Co2Ag4OF8 [P2_1/c] | ML-HSE06 hybrid DFT | predicted E_gap: 2.23 eV
CdS/CdTe0.3125S0.6875 heterojunction (substrate: ZnTe(001)) | ML-HSE06+SOC (remark: this method failed a lab check) | conduction-band offset (CdS0.6875Te0.3125 minus CdS): 0.04 eV
a-Al2O3–crystalline MnAlN2 interface | ML-r2SCAN meta-GGA (remark: a learned potential made the glass; this method failed a lab check) | effective work function of the metal on the dielectric: 3.76 eV
BaTi0.25Zr0.75O3/Pb0.5Sr0.5SnO3 heterojunction (substrate: SrTiO3(001)) | an ML model of a dielectric-dependent hybrid+SOC (remark: this method failed a lab check) | valence-band offset (BaZr0.75Ti0.25O3 minus Sr0.5Pb0.5SnO3): -0.75 eV
Hf3PS3 [Pm-3m] | ML-r2SCAN+rVV10 | shear modulus G: 77 GPa
a-SiZrO4/AlGaAs2 interface | ML-r2SCAN with hybrid band edges (remark: a learned potential made the glass; this method failed a lab check) | conduction-band offset (SiZrO4 minus AlGaAs2): 1.55 eV
single-layer ZrSe2 contacted by Zn (0001) | ML-r2SCAN+rVV10 with HSE06 band edges (remark: this method failed a lab check) | ΦBn: 0.25 eV
Ba4Mg3ZnSe6S2O32 [P-1], at 300 K | ML-r2SCAN+U | κ_lat without phonon-isotope scattering: 1.17 W/mK